ZrVCr (space group Imma) by ML-r2SCAN -> ρ × λ (worst axis) 17.0 ×10⁻¹⁶ Ω m²
ordered Ga0.6Al0.4 (space group P-1) by ML-r2SCAN -> ρ × λ (worst axis) 7.2 ×10⁻¹⁶ Ω m²
BaLaPd4Sn2 (space group P-6m2) by ML-r2SCAN -> ρ × λ (worst axis) 52 ×10⁻¹⁶ Ω m²
Pd8Cd2Sb (space group Imm2) by ML-r2SCAN -> ρ × λ (worst axis) 20.4 ×10⁻¹⁶ Ω m²
SrPt5Os7 (space group Imm2) by ML-r2SCAN -> ρ × λ (worst axis) 25.2 ×10⁻¹⁶ Ω m²
Na2TiV2S6 (space group C2/m) by ML-r2SCAN -> ρ × λ (worst axis) 621 ×10⁻¹⁶ Ω m²
YNaAu2 (space group Amm2) by ML-r2SCAN -> ρ × λ (worst axis) 21.3 ×10⁻¹⁶ Ω m²
ZnSc (space group I4/mmm) by ML-r2SCAN -> ρ × λ (worst axis) 16.4 ×10⁻¹⁶ Ω m²